Estimates, from a fitted model

Columns: ML-estimated formation enthalpy [eV/atom]; ML-estimated melting point [kelvins]; ML-estimated rigidity modulus [GPa]; ML-estimated Debye temperature [K]
lead(IV) bromide (PbBr₄) is -0.56 390 4.9 102
cubic AlCeMn₂ (#225) is -0.30 1300 41 297
La₃C₂ is -0.37 1600 20 202
ZrMo2O6 is -2.59 1900 90 568
Fe₅Cs₉Br₂₂ is -1.46 770 5.9 118
cesium tetrafluoroaurate (CsAuF₄) is -1.88 640 7.5 138
Fe₅Rh₆Ge is -0.26 1600 74 358
Mg₂Yb₂O₅ is -3.42 2300 79 484
potassium phosphate tribasic (K₃PO₄) is -2.52 1300 17 339
Nb₃Ti is -0.06 2100 34 260
Re₂Gd is -0.16 2400 65 235
Li₂NdGe is -0.60 1300 32 318
FeCaSiO₄F is -2.93 1500 59 573
iridium(III) selenide (Ir₂Se₃) is -0.37 1600 64 281
WCuSeO₆ is -1.43 1100 31 306
In₂Ce is -0.57 1500 32 207
Li₂KN is -0.25 840 16 371
DyNaF4 is -4.00 1200 34 366
Al₃Sc₂As₅ is -0.87 1600 32 315
HoPd₁.₂₃Si₀.₇₇ is -1.05 1700 45 261
Ni₂CI₈ is -0.04 560 7.4 116
FMoO4Yb is -2.96 1700 45 365
AgAs₂ is 0.01 880 23 215
RuCr₄O₅ is -1.88 2100 90 534